# Values estimated by a neural network for known or invented materials

According to ML-r2SCAN, hexagonal CoTiCu2 (space group No. 194) has a plasma frequency of 3.00 eV. At the ML-r²SCAN+rVV10 level, Ge–Sb–Se glass (24 at.% Ge, 39 at.% Sb and 37 at.% Se) (remark: a learned potential made the glass) shows a density of 5.34 g/cm³. According to ML-r2SCAN, orthorhombic PdScAs (space group No. 62) has a plasma frequency of 0.56 eV. At the ML-HSE06 level, the point defect F_O in hexagonal W3Ba5Li2O15 (space group No. 186) (remark: further charges may be stable) shows a transition level above valence band (0/-1) of 4.24 eV. At the ML-r2SCAN level, tetragonal Ti9ScZr2Hf6N18 (space group No. 82) shows a shear modulus of 176 GPa. According to ML-r²SCAN+rVV10 with HSE06 band edges, rock-salt NbN(100)/MgSb2O6(101), fit 2 (remark: this method failed a lab check) has an electron barrier of -0.06 eV. At the ML-r2SCAN level, ZrO2 with a Pt3Ag overlayer (remark: a learned potential made the glass) shows a unrelaxed work of separation of 1.21 J/m². According to ML-r2SCAN, tetragonal MnZnCuCaS4 (space group No. 82) has an estimated band gap of 0.00 eV. According to ML-r2SCAN, a (012)-oriented triclinic Mn4N11 surface (space group No. 2) has a surface energy of 0.42 J/m². At the ML-r2SCAN level, a (001)-oriented orthorhombic Co7Ga8In surface (space group No. 65) shows an adsorption energy of O by r2SCAN of 0.35 eV. According to ML-r2SCAN, V2MoRu (space group P4/mmm) has a bulk modulus of 256 GPa. At the ML-r2SCAN level, the (131) surface of Tc5RuSb (space group Cmce) shows a surface energy of 1.91 J/m². According to ML-r2SCAN, tetragonal AlY3P4 (space group No. 121) has a shear modulus of 33.8 GPa. At the ML-r²SCAN+rVV10 level, AgInTe2(001)/Na4OI2(001) (remark: this method failed a lab check) shows a work of separation of 0.16 J/m². According to ML-r2SCAN, the (100) surface of TbTaO3 (space group Pnma) (remark: 4f levels left out) has an ionization potential of 3.42 eV. According to ML-r2SCAN, the (110) surface of ScMg2Pd (space group F-43m) has a surface energy of 1.10 J/m². According to ML-r2SCAN, non-crystalline Ni–Ta–Si (49 at.% Ni, 44 at.% Ta and 7 at.% Si) (remark: a learned potential made the glass) has a formation energy of -0.16 eV/atom. According to ML-r2SCAN, non-crystalline Co–Ti–P (69 at.% Co, 16 at.% Ti and 15 at.% P) (remark: a learned potential made the glass) has a density of 7.57 g/cm³. At the ML-r²SCAN+rVV10 level, a (01-15)-oriented rhombohedral BBO surface (space group No. 148) shows an ionization potential of 5.53 eV. At the ML-r2SCAN level, an amorphous SiO2–HfO2 dielectric stack incorporating a layer of Ag–Nd–O with cation fractions of 50% Ag and 50% Nd (remark: a learned potential made the glass; this method failed a lab check; the HfO2 is largely crystalline) shows a threshold shift of -0.855 V. At the ML-r²SCAN+rVV10 with HSE06 band edges level, Fd-3m LuIr2(111) on Fm-3m SrO(100) (remark: this method failed a lab check) shows an electron barrier of 0.96 eV. At the ML-r2SCAN level, orthorhombic Ge3SN (space group No. 63) shows a plasma energy in r2SCAN of 3.33 eV. According to an ML model of a dielectric-dependent hybrid + SOC, PbHfO3/KTaO3, coherently strained to (001)-oriented CaHfO3 (remark: this method failed a lab check) has an electron barrier from the first layer into the second of -0.37 eV. According to ML-r2SCAN, Ti3Hf on amorphous ZrO2 with 4.5 O/nm² between them (remark: a learned potential made the glass; this method failed a lab check) has an effective work function of 3.59 eV.